Neural-network predictions for materials that may not exist

Calculations on F on S's site in GeS2 (P42/nmc) with ML-r2SCAN+rVV10 with HSE06 band edges (remark: further charges may be stable) yield a (0/-) level relative to the valence band maximum of 1.3 eV.

Calculations on Ca1 Mg14 O16 V1(012) surface (Pmmm) (from the bulk band edges) with ML-r2SCAN+U yield an ionization potential (IP) of 2.4 eV.

With ML-r2SCAN, we obtain for amorphous SiO2/HfO2 with an oxide layer of Th (remark: a learned potential made the glass; this method failed a lab check; the HfO2 is largely crystalline) a threshold-voltage change (ΔVTH) of -0.41 V.

With ML-r2SCAN, we obtain for the WNi4/4H-SiC(000-1) interface a specific interfacial energy of 1.3 J m-2.